ML estimates for materials that may not exist (not calculations)

ML-DFT-r2SCAN run on Mg2ZrSc6O5 [I4/mmm, No. 139] finished: plasma frequency = 2.70 eV
ML-DFT-r2SCAN run on Y4Cu7Ge6 [Im-3m] finished: plasma frequency = 3.02 eV
ML-DFT-r2SCAN run on BaCaN [P-3m1, No. 164] finished: plasma energy in r2SCAN = 2.32 eV
ML-DFT-r2SCAN run on Ni6In2AlSn3 [Pmm2, No. 25] finished: plasma frequency = 5.09 eV
ML-DFT-r2SCAN run on Zr8Ti16In7GaB8 [P4/mmm] finished: plasma frequency = 1.79 eV
ML-DFT-r2SCAN run on Ta3C2 [Fddd, No. 70] finished: plasma frequency = 3.42 eV
ML-DFT-r2SCAN run on Mg2InGe [P4/mmm, No. 123] finished: plasma frequency = 8.69 eV
ML-DFT-r2SCAN run on Y2ScAgRh12Au2 [I222, No. 23] finished: plasma frequency = 3.48 eV
ML-DFT-r2SCAN run on Y4AlGaRu6 [R-3m] finished: plasma frequency = 3.48 eV
ML-DFT-r2SCAN run on CoNiPdPt9 [P4/mmm, No. 123] finished: plasma frequency = 6.08 eV
ML-DFT-r2SCAN run on KCo2Ca9 [P6/mmm] finished: plasma frequency = 2.20 eV
ML-DFT-r2SCAN run on VGa6CuIrRh5 [Aea2, No. 41] finished: plasma frequency = 3.02 eV